Estimates from a network trained on simulations (not simulated directly)

compound & functional & remark & result \\
\hline
AlSb/In$_{0.75}$Al$_{0.25}$As$_{0.6875}$P$_{0.3125}$ interface, pseudomorphic on GaSb(110) & ML-HSE06 with spin–orbit coupling & this method failed a lab check & valence band offset of AlSb with respect to In$_{0.75}$Al$_{0.25}$As$_{0.6875}$P$_{0.3125}$ 0.37 eV \\
InAsP (P content 37.5%)/Al$_{0.125}$Ga$_{0.875}$As$_{0.0625}$Sb$_{0.9375}$ interface, pseudomorphic on In$_{0.25}$Ga$_{0.75}$As(001) & ML-HSE06 with spin–orbit coupling & this method failed a lab check & valence band offset of InAs$_{0.625}$P$_{0.375}$ with respect to Al$_{0.125}$Ga$_{0.875}$As$_{0.0625}$Sb$_{0.9375}$ -0.84 eV \\
AlGaSb (Al content 43.75%)/AlSb interface, pseudomorphic on GaP(001) & ML-HSE06 with spin–orbit coupling & this method failed a lab check & valence band offset of Al$_{0.4375}$Ga$_{0.5625}$Sb with respect to AlSb 0.32 eV \\
In$_{0.25}$Al$_{0.4375}$Ga$_{0.3125}$N/GaN interface, pseudomorphic on GaN(10−10) & ML-HSE06 with spin–orbit coupling & this method failed a lab check & valence band offset of In$_{0.25}$Al$_{0.4375}$Ga$_{0.3125}$N with respect to GaN -0.06 eV \\
ZnCdSe (Zn content 12.5%)/ZnMgSe (Zn content 18.75%) interface, pseudomorphic on GaAs(001) & ML-HSE06 with spin–orbit coupling & this method failed a lab check & valence band offset of Zn$_{0.125}$Cd$_{0.875}$Se with respect to Zn$_{0.1875}$Mg$_{0.8125}$Se 0.78 eV \\
In$_{0.375}$Al$_{0.625}$As$_{0.625}$P$_{0.375}$/AlAsP (P content 43.75%) interface, pseudomorphic on GaAs(001) & ML-HSE06 with spin–orbit coupling & this method failed a lab check & valence band offset of In$_{0.375}$Al$_{0.625}$As$_{0.625}$P$_{0.375}$ with respect to AlAs$_{0.5625}$P$_{0.4375}$ 0.30 eV \\
GaAs0.3125Sb0.6875/AlSb on InP(001) & ML-HSE06 with spin–orbit coupling & this method failed a lab check & valence band offset of GaAs$_{0.3125}$Sb$_{0.6875}$ with respect to AlSb 0.18 eV \\
In0.1875Al0.8125As/Zn0.875Mg0.125S0.0625Se0.9375 on In0.1875Al0.8125As(110) & ML-HSE06 with spin–orbit coupling & this method failed a lab check & valence band offset of In$_{0.1875}$Al$_{0.8125}$As with respect to Zn$_{0.875}$Mg$_{0.125}$S$_{0.0625}$Se$_{0.9375}$ 0.71 eV \\
InAsP (P content 25%)/AlAsSb (Sb content 87.5%) interface, pseudomorphic on GaSb(001) & ML-HSE06 with spin–orbit coupling & this method failed a lab check & valence band offset of InAs$_{0.75}$P$_{0.25}$ with respect to AlAs$_{0.125}$Sb$_{0.875}$ -0.18 eV \\
GaPSb (Sb content 62.5%)/In$_{0.3125}$Al$_{0.6875}$As$_{0.875}$Sb$_{0.125}$ interface, pseudomorphic on InP(001) & ML-HSE06 with spin–orbit coupling & this method failed a lab check & valence band offset of GaP$_{0.375}$Sb$_{0.625}$ with respect to In$_{0.3125}$Al$_{0.6875}$As$_{0.875}$Sb$_{0.125}$ 0.58 eV \\
SiGe (Ge content 56.25%)/SiGe (Ge content 50%) interface, pseudomorphic on Si(001) & ML-HSE06 with spin–orbit coupling & this method failed a lab check & valence band offset of Si$_{0.4375}$Ge$_{0.5625}$ with respect to Si$_{0.5}$Ge$_{0.5}$ 0.07 eV \\
In$_{0.125}$Al$_{0.875}$As$_{0.8125}$Sb$_{0.1875}$/In$_{0.8125}$Al$_{0.0625}$Ga$_{0.125}$As$_{0.5}$P$_{0.5}$ interface, pseudomorphic on InP(110) & ML-HSE06 with spin–orbit coupling & this method failed a lab check & valence band offset of In$_{0.125}$Al$_{0.875}$As$_{0.8125}$Sb$_{0.1875}$ with respect to In$_{0.8125}$Al$_{0.0625}$Ga$_{0.125}$As$_{0.5}$P$_{0.5}$ 0.04 eV \\